Q: What does ML-r2SCAN give for the (111) In4C3O12 surface (No. 8) (from the bulk band edges)?
A: The ionization energy is 7.30 eV.

Task: estimate the ML-HSE06 result for the (211) Ba2SiO4 surface (No. 139) (from the bulk band edges).
Answer: ionization energy 4.66 eV

Task: estimate the ML-HSE06 result for the (107) Ca2Ag2NiO2Se2 surface (No. 139) (from the bulk band edges).
Answer: ionization energy 5.12 eV

Q: What does ML-r2SCAN give for the (011) double perovskite NaCa2IO6 surface (from the bulk band edges)?
A: The ionization energy is 5.14 eV.

Task: estimate the ML-HSE06 result for the (100) GeCuO3 surface (No. 62) (from the bulk band edges).
Answer: ionization energy 8.10 eV

Q: What does ML-HSE06 give for the (10-14) surface of Li2SrSn2Te4 (R-3m) (from the bulk band edges)?
A: The ionization energy is 4.47 eV.

Task: estimate the ML-r2SCAN+rVV10 result for the (001) K4GeSe4 surface (No. 62) (from the bulk band edges).
Answer: ionization energy 4.00 eV

Task: estimate the ML-r2SCAN+rVV10 result for the (100) Ge3SeO2 surface (No. 11) (from the bulk band edges).
Answer: ionization energy 4.74 eV